Calculated results with some random noise added

o-hafnium dioxide (Pca21, no. 29), scandium-titanium pair (Sc_{Hf}–Ti_{Hf}) / approximate hybrid DFT (HSE06) (remark: the host may rearrange around Sc_Hf–Ti_Hf(+1); the host may rearrange around Sc_Hf(+1)) / binding energy (positive if they attract) (Sc_Hf(+1) + Ti_Hf(0) → Sc_Hf–Ti_Hf(+1)) -0.35 eV